Estimates only: a machine-learned model predicted what each named method would give, and no value below is a calculation or measurement. Some random noise has been added.

Surrogate r2SCAN interfacial work of separation for LaScO3(100) (orthorhombic perovskite structure) coated with W(110), with N at a coverage of 1/2 ML at the boundary (remark: not checked against measurements): 1.3 J/m2.
In the surrogate HSE06 description of a vacant site bordered by two Ga in substitutional positions in silicon after capturing a single Pd interstitial (remark: all defects neutral), the interstitial-to-cluster binding energy is about 3.4 eV.
Estimated attachment energy (one extra neutral interstitial joining a neutral cluster, positive if bound) for the Zn_i defect bound to a vacancy whose nearest neighbours include one Al in silicon (surrogate HSE06): about 4.1 eV.
The value we adopt for the surrogate r2SCAN+rVV10 work of separation (relaxed, with the impurity staying on whichever surface gives the lower energy) of Mg(0001) on Sc2O3(110) (bixbyite structure) with 5.1 C atoms per square nanometre between them (remark: this method failed a lab check: a work of adhesion's change between two substrates) is about 0.65 J/m².
For the nearest-neighbour pair of a single B interstitial and Te substituting for O in orthorhombic Si2N2O, the binding energy (drop in energy from two distant neutral defects to one neutral pair) expected from surrogate HSE06 is 0.02 eV.
The surrogate r2SCAN functional places the dopant segregation energy for C on a host lattice site where Ti5Sn3 (relaxed from COD 1541129) meets Si(001) (remark: an idealized interface) at about -0.8 eV.
When SiGe containing the Sc_i defect and a single H atom replacing Ge as nearest neighbours (remark: all defects neutral) is treated with surrogate HSE06, the pairwise binding energy is 2.9 eV.
Question: For the Cr(110)/SiO2(101) (α-cristobalite structure) stack with 9.0 H atoms per square nanometre between the layers (remark: this method failed a lab check: a work of adhesion's change between two substrates), what is the film-substrate work of separation (including relaxation, with the impurity remaining on the surface where it is more stable) in surrogate r2SCAN+rVV10? Answer: 0.3 J/m².
For reference, the surrogate HSE06 defect-defect binding energy for the Si vacancy immediately neighbouring Pt on the Si sublattice in SiGe (remark: all defects neutral) is about 2.4 eV.
At the surrogate r2SCAN level, the best-site segregation energy (interface minus semiconductor interior) for a single vanadium interstitial at an interface site in the Ga/Si(111) stack (remark: an idealized interface) is -1.5 eV.
For the Os(0001)/C54-type TiSi2(010) interface after the addition of 0.31 ML of F (remark: not checked against measurements), the interfacial work of separation (both surfaces relaxed, impurity retained by the one that binds it more strongly) expected from surrogate r2SCAN is 1.8 J/m2.
Surrogate HSE06 predicts the complex binding energy (sum of the two neutral formation energies minus that of the neutral pair) for Cl at an interstitial site paired with Zn occupying one Al site at nearest-neighbour distance in LaAlO3 to be 0.5 eV.
The short answer is that the surrogate r2SCAN interface segregation energy (referenced to the dopant inside the semiconductor, negative if the best interface site attracts it) for an extra C atom between lattice sites at the junction of amorphous Ta0.7Ga0.3O2.2 and Si(001) (remark: an idealized interface; a learned potential made the glass) is about -2.8 eV.
For a pair of adjacent defects in Ge (Fd-3m) comprising Br substituting for Ge and Cu on a host lattice site, the surrogate HSE06 pair binding energy (energy of the isolated neutral defects minus that of the neutral pair) is 2.0 eV.
As for interstitial Ru at the LaSi2/Ge(001) interface (remark: an idealized interface), the interfacial segregation energy with surrogate r2SCAN comes out at -3.2 eV.
The association energy (energy released on pairing, with all species neutral) obtained with surrogate HSE06 for a defect pair in bulk hexagonal BN with the Zr-on-B substitution next to Pt substituting for B is 0.8 eV.
